Machine-learning estimates (not first-principles results):

We ran ML-r2SCAN+rVV10 on Co2GeTe5 (space group Ibca) and found that its bulk modulus is 50 GPa.
When Ca3AgAl3Sn2 (space group P-62m) is calculated with ML-r²SCAN, the bulk modulus is 56 GPa.